Estimates for ideal, clean interfaces

With ML-r2SCAN+rVV10, we obtain for hexagonal ZrB2(11-20)/hexagonal Hf3Al3C5(0001) a work per unit area to separate the interface into two free surfaces of 3.2 J/m^2. Calculations on Pd(111) on Ta-ended TaN(0001) (ε-TaN structure) with ML-r2SCAN+rVV10 (remark: this method has passed no lab check, and failed one on pairs that react) yield a reversible work per unit area to separate the interface into two free surfaces of 5.7 J/m^2. Calculations on rhombohedral CaGa2As2(10-14)/trigonal AgScSe2(10-12) with ML-r2SCAN+rVV10 yield a work per unit area to separate the interface into two free surfaces of 1.1 J/m^2. Calculations on cubic CoSi2(110)/tetragonal Co2B(211) with ML-r2SCAN+rVV10 yield a work per unit area to separate the interface into two free surfaces of 4.3 J/m^2. Calculations on cubic YIr2(111)/rhombohedral CdCN2(01-12) with ML-r2SCAN+rVV10 (remark: this method failed a lab check: work of separation) yield a work per unit area to separate the interface into two free surfaces of 1.8 J/m^2. Calculations on cubic Ir(110)/cubic GaN(110) with ML-r2SCAN+rVV10 (remark: this method failed a lab check: work of separation) yield a work per unit area to separate the interface into two free surfaces of 2.9 J/m^2. Calculations on orthorhombic TiGe2(111)/fcc Cu(111) with ML-r2SCAN+rVV10 yield a work per unit area to separate the interface into two free surfaces of 2.4 J/m^2. With ML-r2SCAN+rVV10, we obtain for face-centered cubic Rh(110)/rhombohedral NaTmS2(10-14) (remark: this method failed a lab check: work of separation) a work per unit area to separate the interface into two free surfaces of 2.1 J/m^2. Calculations on orthorhombic YGe(111)/B1 NdS(100) with ML-r2SCAN+rVV10 yield a work per unit area to separate the interface into two free surfaces of 1.1 J/m^2. Calculations on Fe2P-type Pd2Si(0001)/hexagonal MnAs(10-11) with ML-r2SCAN+rVV10 yield a work per unit area to separate the interface into two free surfaces of 2.2 J/m^2. Calculations on Pnma PdSi(101) on C2/m TaAs2(20-1) with ML-r2SCAN+rVV10 yield a work per unit area to separate the interface into two free surfaces of 1.8 J/m^2. Calculations on hexagonal NiSb(10-11)/full-Heusler Co2FeSi(111) with ML-r2SCAN+rVV10 yield a work per unit area to separate the interface into two free surfaces of 3.3 J/m^2. With ML-r2SCAN+rVV10, we obtain for cubic LuPd(110)/orthorhombic Nb2B3(111) a work per unit area to separate the interface into two free surfaces of 3.3 J/m^2. With ML-r2SCAN+rVV10, we obtain for hexagonal SrPd5(10-10)/cubic LaSn3(111) a work per unit area to separate the interface into two free surfaces of 3.1 J/m^2. Calculations on CaF2-type NiSi2(111)/pyrite-type PdSb2(100) with ML-r2SCAN+rVV10 yield a work per unit area to separate the interface into two free surfaces of 1.3 J/m^2. With ML-r2SCAN+rVV10, we obtain for hexagonal Ta4AlC3(0001)/rutile-type RuO2(110) a work per unit area to separate the interface into two free surfaces of 4.6 J/m^2. Calculations on Pm-3m LaPb3(111) on P63/mmc Hf2S(0001) with ML-r2SCAN+rVV10 yield a work per unit area to separate the interface into two free surfaces of 2.8 J/m^2. Calculations on 3C-Ag(111)/FeB-type ZrGe(010) with ML-r2SCAN+rVV10 yield a work per unit area to separate the interface into two free surfaces of 2.1 J/m^2. Calculations on trigonal AlPO4(0001)/cubic SrCl2(111) with ML-r2SCAN+rVV10 yield a work per unit area to separate the interface into two free surfaces of 0.9 J/m^2. Calculations on Cmce Ga(111) on R-3m Sr2NBr(10-14) with ML-r2SCAN+rVV10 (remark: this method failed a lab check: work of separation) yield a work per unit area to separate the interface into two free surfaces of 1.3 J/m^2. Calculations on the MoO2(100) (tugarinovite structure)/Zr(0001) interface with ML-r2SCAN+rVV10 (remark: this method has passed no lab check, and failed one on pairs that react) yield a reversible work per unit area to separate the interface into two free surfaces of 3.7 J/m^2. With ML-r2SCAN+rVV10, we obtain for orthorhombic LaRh(111)/orthorhombic Cu2SnTe3(010) a work per unit area to separate the interface into two free surfaces of 1.8 J/m^2. Calculations on hexagonal Be(10-10)/monoclinic PbTi3O7(100) with ML-r2SCAN+rVV10 (remark: this method failed a lab check: work of separation) yield a work per unit area to separate the interface into two free surfaces of 1.1 J/m^2. Calculations on orthorhombic WTe2(001)/rhombohedral GeTe(11-20) with ML-r2SCAN+rVV10 (remark: this method failed a lab check: work of separation) yield a work per unit area to separate the interface into two free surfaces of 0.3 J/m^2. With ML-r2SCAN+rVV10, we obtain for tetragonal Sr2ZnN2(001)/rhombohedral Bi2Te3(0001) a work per unit area to separate the interface into two free surfaces of 0.6 J/m^2. Calculations on tetragonal TaO2(100)/tetragonal Sn(110) with ML-r2SCAN+rVV10 yield a work per unit area to separate the interface into two free surfaces of 0.4 J/m^2. With ML-r2SCAN+rVV10, we obtain for I4/mmm NbGa3(101) on Fm-3m HfC(100) a work per unit area to separate the interface into two free surfaces of 2.2 J/m^2. With ML-r2SCAN+rVV10, we obtain for Pnma ZrGe(001) on Pmn21 WTe2(001) a work per unit area to separate the interface into two free surfaces of 0.7 J/m^2. Calculations on body-centered cubic Mo(111)/trigonal MgAl2C2(0001) with ML-r2SCAN+rVV10 (remark: this method failed a lab check: work of separation) yield a work per unit area to separate the interface into two free surfaces of 2.5 J/m^2. With ML-r2SCAN+rVV10, we obtain for cubic HfRu(100)/cubic KMgF3(100) (remark: this method failed a lab check: work of separation) a work per unit area to separate the interface into two free surfaces of 0.9 J/m^2. Calculations on cubic VH2(110)/tetragonal BaZrN2(001) with ML-r2SCAN+rVV10 (remark: this method failed a lab check: work of separation) yield a work per unit area to separate the interface into two free surfaces of 1.9 J/m^2. With ML-r2SCAN+rVV10, we obtain for tetragonal Ta2B(101)/tetragonal TiAl3(001) a work per unit area to separate the interface into two free surfaces of 4.2 J/m^2.